Surrogate-model predictions

Task: estimate the ML-HSE06 result for one Si atom in place of a host B atom paired with a single Li atom replacing B at nearest-neighbour distance in cubic BN (remark: shallow levels aren't counted).
Answer: transition level for +1/0 relative to the VBM 0.49 eV